Estimates for ideal, clean interfaces

film of AgAlSe2 (101) on AgAlO2 (10-10) / ML-estimated r2SCAN+rVV10 / work per unit area to separate the interface into two free surfaces 1.02 J/m2